Estimated by a model fitted to DFT

{"compound": "monoclinic hafnium oxide", "system": "Li-Ta pair (LiHf–TaHf)", "method": "ML-predicted HSE", "remark": "shallow levels aren't counted", "E(0/2−) - E_VBM [eV]": 1.49}
{"compound": "wurtzite GaN", "space_group": "P63mc", "system": "B on Ga's site next to Ba on Ga's site", "method": "surrogate HSE", "remark": "shallow levels aren't counted", "E(+/0) - E_VBM [eV]": 0.64}